At the ML-r²SCAN+D3 level, amorphous Sb48Te52 (remark: a learned potential made the glass) shows a formation energy per atom of 0.0 eV/atom.
At the ML-r2SCAN level, a-(SiO$_2$)$_{0.488}$(Ta$_2$O$_5$)$_{0.19}$(MgO)$_{0.321}$ (remark: a learned potential made the glass) shows a formation energy per atom of -2.9 eV/atom.
According to ML-r²SCAN+D3, a-Ge$_{32}$Sb$_{13}$Te$_8$Se$_{47}$ (at.%) (remark: a learned potential made the glass) has a formation energy per atom of -0.1 eV/atom.
According to ML-r²SCAN+D3, a-As$_{41}$Sb$_{12}$Te$_6$Se$_{41}$ (at.%) (remark: a learned potential made the glass) has a formation energy per atom of 0.0 eV/atom.
According to ML-r2SCAN, a-(SiO$_2$)$_{0.726}$(La$_2$O$_3$)$_{0.19}$(MgO)$_{0.083}$ (remark: a learned potential made the glass) has a formation energy per atom of -3.2 eV/atom.
At the ML-r2SCAN level, a-(Ga$_2$O$_3$)$_{0.52}$(Al$_2$O$_3$)$_{0.48}$ (remark: a learned potential made the glass) shows a formation energy per atom of -2.7 eV/atom.
At the ML-r2SCAN level, a-(Sc$_2$O$_3$)$_{0.307}$(SiO$_2$)$_{0.54}$(Y$_2$O$_3$)$_{0.153}$ (remark: a learned potential made the glass) shows a formation energy per atom of -3.4 eV/atom.
At the ML-r2SCAN level, amorphous As95La5 oxynitride with 12% N (remark: a learned potential made the glass) shows a formation energy per atom of -1.7 eV/atom.
According to ML-r²SCAN+D3, amorphous Ga24Si3S73 (remark: a learned potential made the glass) has a formation energy per atom of -0.4 eV/atom.
According to ML-r2SCAN, amorphous As52Al48 oxide (remark: a learned potential made the glass) has a formation energy per atom of -2.5 eV/atom.
According to ML-r2SCAN, a-Sc$_{0.64}$Si$_{0.29}$Ta$_{0.07}$O$_{1.517}$N$_{0.132}$ (remark: a learned potential made the glass) has a formation energy per atom of -3.2 eV/atom.
According to ML-r2SCAN, a-(SiO$_2$)$_{0.844}$(Ta$_2$O$_5$)$_{0.081}$(Y$_2$O$_3$)$_{0.075}$ (remark: a learned potential made the glass) has a formation energy per atom of -3.0 eV/atom.
At the ML-r2SCAN level, a-La$_{0.49}$Si$_{0.4}$Mg$_{0.11}$O$_{1.001}$N$_{0.429}$ (remark: a learned potential made the glass) shows a formation energy per atom of -2.7 eV/atom.
At the ML-r2SCAN level, amorphous Si–Ta–Al–O–N (27.3 at.% Si, 4 at.% Ta, 2.4 at.% Al, 62.3 at.% O and 4 at.% N) (remark: a learned potential made the glass) shows a formation energy per atom of -2.8 eV/atom.
At the ML-r2SCAN level, amorphous As oxynitride with 20% N (remark: a learned potential made the glass) shows a formation energy per atom of -1.5 eV/atom.
At the ML-r2SCAN level, a-(Al$_2$O$_3$)$_{0.37}$(SiO$_2$)$_{0.37}$(MgO)$_{0.26}$ (remark: a learned potential made the glass) shows a formation energy per atom of -3.0 eV/atom.
At the ML-r2SCAN level, amorphous Si81Sr15Al4 oxynitride with 35% N (remark: a learned potential made the glass) shows a formation energy per atom of -2.3 eV/atom.
At the ML-r2SCAN level, a-(SiO$_2$)$_{0.55}$(MgO)$_{0.37}$(SrO)$_{0.08}$ (remark: a learned potential made the glass) shows a formation energy per atom of -3.0 eV/atom.
At the ML-r²SCAN+D3 level, a-Ge$_6$As$_8$Te$_{53}$Se$_{33}$ (at.%) (remark: a learned potential made the glass) shows a formation energy per atom of 0.1 eV/atom.
According to ML-r²SCAN+D3, amorphous Si23Sb8As8Se35Te26 (remark: a learned potential made the glass) has a formation energy per atom of -0.2 eV/atom.
At the ML-r²SCAN+D3 level, amorphous Ge9Te91 (remark: a learned potential made the glass) shows a formation energy per atom of 0.1 eV/atom.
According to ML-r2SCAN, amorphous Sb88Sr12 oxide (remark: a learned potential made the glass) has a formation energy per atom of -1.9 eV/atom.
According to ML-r2SCAN, a-(Al$_2$O$_3$)$_{0.271}$(SiO$_2$)$_{0.496}$(Sc$_2$O$_3$)$_{0.233}$ (remark: a learned potential made the glass) has a formation energy per atom of -3.2 eV/atom.
According to ML-r²SCAN+D3, a-Si$_{10}$As$_{25}$Sb$_{22}$Te$_{43}$ (at.%) (remark: a learned potential made the glass) has a formation energy per atom of 0.1 eV/atom.
At the ML-r²SCAN+D3 level, a-Ga$_{17}$Ge$_{28}$S$_{55}$ (at.%) (remark: a learned potential made the glass) shows a formation energy per atom of -0.4 eV/atom.
According to ML-r²SCAN+D3, a-Ge$_{57}$Sb$_{34}$Te$_9$ (at.%) (remark: a learned potential made the glass) has a formation energy per atom of 0.0 eV/atom.
At the ML-r2SCAN level, a-(Y$_2$O$_3$)$_{0.351}$(SiO$_2$)$_{0.473}$(Al$_2$O$_3$)$_{0.176}$ (remark: a learned potential made the glass) shows a formation energy per atom of -3.4 eV/atom.
According to ML-r2SCAN, a-Si$_{0.66}$Ta$_{0.3}$La$_{0.04}$O$_{1.576}$N$_{0.37}$ (remark: a learned potential made the glass) has a formation energy per atom of -2.5 eV/atom.
According to ML-r²SCAN+D3, amorphous Ge23As37Te18Se22 (remark: a learned potential made the glass) has a formation energy per atom of 0.0 eV/atom.
At the ML-r2SCAN level, a-Si$_{0.7}$Al$_{0.17}$Sr$_{0.13}$O$_{1.046}$N$_{0.492}$ (remark: a learned potential made the glass) shows a formation energy per atom of -2.4 eV/atom.
According to ML-r²SCAN+D3, a-Ge$_{16}$As$_{11}$Se$_{73}$ (at.%) (remark: a learned potential made the glass) has a formation energy per atom of -0.1 eV/atom.
At the ML-r²SCAN+D3 level, amorphous Ge15Si8Se77 (remark: a learned potential made the glass) shows a formation energy per atom of -0.2 eV/atom.